Estimated by a model fitted to DFT

| Formula | Functional | Remark | Result |
|---|---|---|---|
| Ba₂ZnO₃ (001) grown on NaCl (100) | surrogate r2SCAN+rVV10 | - | work of separation (WoS) 0.46 J/m2 |
| NbTe₄ (110) grown on Ca₂AsI (101̄4) | surrogate r2SCAN+rVV10 | this method failed a lab check: work of separation | work of separation (WoS) 0.49 J/m2 |
| Be(0001) on B-ended HfB2(0001) (aluminium diboride structure) | surrogate r2SCAN+rVV10 | this method has passed no lab check, and failed one on pairs that react | interfacial cleavage energy 3.88 J/m2 |
| Au (111) grown on Sc₂Se₃ (001) | surrogate r2SCAN+rVV10 | this method failed a lab check: work of separation | work of separation (WoS) 0.95 J/m2 |